Surrogate-model predictions

According to ML-HSE, the (W_Hf–P_Hf) defect complex in baddeleyite-type HfO₂ (remark: shallow levels aren't counted) has a transition level below conduction band (+3/+2) of 2.82 eV.